* La<sub>2</sub>Zn<sub>2</sub>FePdBr<sub>4</sub>O<sub>4</sub> in I4/mmm: ML-r²SCAN (remark: without LO-TO splitting) highest phonon wavenumber at q = 0 (without LO–TO splitting) 627 cm-1
* K<sub>2</sub>Li<sub>2</sub>TiS<sub>4</sub> in P1: ML-r²SCAN (remark: without LO-TO splitting) highest phonon wavenumber at q = 0 (without LO–TO splitting) 483 cm-1
* C<sub>11</sub>H<sub>16</sub>BNO<sub>4</sub> in P2<sub>1</sub>: ML-r²SCAN (remark: without LO-TO splitting) highest phonon wavenumber at q = 0 (without LO–TO splitting) 3360 cm-1
* LaNaOSe in P4bm: ML-r²SCAN (remark: without LO-TO splitting) highest phonon wavenumber at q = 0 (without LO–TO splitting) 422 cm-1
* LiGeSeS in P-1: ML-HSEsol (remark: without LO-TO splitting) highest phonon wavenumber at q = 0 (without LO–TO splitting) 426 cm-1
* CsSi<sub>3</sub>BP<sub>4</sub> in C222<sub>1</sub>: ML-r2SCAN+rVV10 (remark: without LO-TO splitting) highest phonon wavenumber at q = 0 (without LO–TO splitting) 700 cm-1
* NaH2PO4 in Fdd2: ML-r²SCAN (remark: without LO-TO splitting) highest phonon wavenumber at q = 0 (without LO–TO splitting) 2820 cm-1
* RbH<sub>3</sub>AsO<sub>3</sub>F in P2<sub>1</sub>/c: ML-r2SCAN+rVV10 (remark: without LO-TO splitting) highest phonon wavenumber at q = 0 (without LO–TO splitting) 3084 cm-1